# Predictions of a model fitted to DFT for real and hypothetical materials

crystal & method & remark & ρ [g/cm^3] \\
\hline
amorphous Si66Ca34 oxynitride with 29% N & ML-r2SCAN+rVV10 & a learned potential made the glass & 2.80 \\
amorphous Te-S-As (23 at.% S and 6 at.% As, balance Te) & ML-r2SCAN+rVV10 & a learned potential made the glass & 5.09 \\
amorphous Ge-Sb-Ga (27 at.% Sb and 24 at.% Ga, balance Ge) & ML-r2SCAN+rVV10 & a learned potential made the glass & 5.60 \\
amorphous Si5Te42Se53 & ML-r2SCAN+rVV10 & a learned potential made the glass & 4.86 \\
amorphous tantalum aluminum zirconium yttrium oxide (Al/(Ta+Al+Zr+Y) = 0.28, Zr/(Ta+Al+Zr+Y) = 0.24, Y/(Ta+Al+Zr+Y) = 0.16) & ML-r2SCAN+rVV10 & a learned potential made the glass & 5.98 \\
amorphous Zn oxynitride with 13% N & ML-r2SCAN+rVV10 & a learned potential made the glass & 5.44 \\
amorphous Co-Fe-Y (24 at.% Fe and 19 at.% Y, balance Co) & ML-r2SCAN & a learned potential made the glass & 7.17 \\
amorphous Te-Ge-Se (43 at.% Ge and 6 at.% Se, balance Te) & ML-r2SCAN+rVV10 & a learned potential made the glass & 5.43 \\
amorphous magnesium strontium tellurium oxide (Sr/(Mg+Sr+Te) = 0.38, Te/(Mg+Sr+Te) = 0.07) & ML-r2SCAN+rVV10 & a learned potential made the glass & 3.97 \\
amorphous Ni42Y32Nb26 oxide & ML-r2SCAN+rVV10 & a learned potential made the glass & 5.31 \\
amorphous Ni-Zr-Hf (14 at.% Zr and 8 at.% Hf, balance Ni) & ML-r2SCAN & a learned potential made the glass & 9.46 \\
amorphous Zn62Sn18Hf16Se4 oxide & ML-r2SCAN+rVV10 & a learned potential made the glass & 6.60 \\
amorphous Ba59Zr41 oxynitride with 33% N & ML-r2SCAN+rVV10 & a learned potential made the glass & 5.29 \\
amorphous Si52Ni21B18Ti9 oxide & ML-r2SCAN+rVV10 & a learned potential made the glass & 2.64 \\
amorphous Ge-Te-S-Ga (23 at.% Te, 20 at.% S and 17 at.% Ga, balance Ge) & ML-r2SCAN+rVV10 & a learned potential made the glass & 4.82 \\
amorphous tin lithium lanthanum oxide (Li/(Sn+Li+La) = 0.29, La/(Sn+Li+La) = 0.08) & ML-r2SCAN+rVV10 & a learned potential made the glass & 5.84 \\
amorphous Fe-B-Zr (18 at.% B and 9 at.% Zr, balance Fe) & ML-r2SCAN & a learned potential made the glass & 7.27 \\
amorphous Ag15Te77Si8 & ML-r2SCAN+rVV10 & a learned potential made the glass & 6.02 \\
amorphous Fe-P-Ni (11 at.% P and 9 at.% Ni, balance Fe) & ML-r2SCAN & a learned potential made the glass & 7.46 \\
amorphous Ti65Si17La15Hf3 oxide & ML-r2SCAN+rVV10 & a learned potential made the glass & 4.29 \\
amorphous Sn55Si38Zr7 oxide & ML-r2SCAN+rVV10 & a learned potential made the glass & 4.74 \\
amorphous Ag55Ga34Si11 oxide & ML-r2SCAN+rVV10 & a learned potential made the glass & 6.02 \\
amorphous Pt53Si21Zr17Ta9 oxide & ML-r2SCAN+rVV10 & a learned potential made the glass & 6.37 \\
amorphous zinc gallium tin oxide (Ga/(Zn+Ga+Sn) = 0.4, Sn/(Zn+Ga+Sn) = 0.12) & ML-r2SCAN+rVV10 & a learned potential made the glass & 5.59 \\